Surrogate-model predictions

Task: estimate the ML-r2SCAN+rVV10 result for Tc(10-11) on top of PbF2(111) (remark: this method failed a lab check: work of separation).
Answer: work of separation 1.02 J/m²

Q: What does ML-r2SCAN+rVV10 give for CaTi2O4(021) on top of LaRh2(110)?
A: The work of separation is 3.14 J/m².

Task: estimate the ML-r2SCAN+rVV10 result for Pm-3m ErMg(110) on Pnma SrCaSn(100) (remark: this method failed a lab check: work of separation).
Answer: work of separation 1.12 J/m²

Q: What does ML-r2SCAN+rVV10 give for Mg(10-10) on top of tetragonal BaTiO3(110) (remark: this method failed a lab check: work of separation)?
A: The work of separation is 1.2 J/m².